Rough figures, taken from calculations and perturbed at random.

Question: For the Lu_{Hf}–Sc_{Hf} center in monoclinic HfO2 (P21/c, No. 14), what is the pairing energy for neutral pair from neutral constituents (positive = bound) in approximate HSE06? Answer: about 0.54 eV.
Approximate HSE06 predicts the (0/2-) level's depth below the conduction band minimum for the Al_{Si}–F_{O} center in sinoite (Si2N2O) to be about 2.09 eV.
The approximate r²SCAN+rVV10 with HSE06 band edges value of the valence-band offset (SrWO4 minus SnTe) for cubic SnTe(111) with a tetragonal SrWO4(112) overlayer is about -4.6 eV.
The approximate HSE06 data give the metastable (-/2-) level relative to the valence band maximum for an O_{i} center in cubic Y2O3 (Ia-3, No. 206) as about 1.2 eV.
For a Σ9(221) grain boundary in Cu with S for its roomy atom, in a 2-fold cell, the average segregation energy per defect at the approximate r²SCAN level of theory is -0.3 eV.
Here the segregation energy at the most favorable site for Ga dissolved in Ni at 450 K is given by approximate r²SCAN as about -0.3 eV.
Here the p-type barrier height for Yb3Si5 on CdZnTe2(001) (remark: this method failed a lab check: a barrier's change between two contacts on one III–V crystal; this method failed a lab check: a barrier's change between two nitrides or other such compounds on Si or Ge) is given by approximate r²SCAN with HSE06 band edges as about 1.16 eV.
